Q: What does ML-HSE06 hybrid DFT give for Ca4O2NF [R32, rhombohedral]?
A: The estimated band gap is 3.1 eV.